SrGe7P10 in P1 / ML-r²SCAN / estimated band gap volume deformation potential: 2.1 eV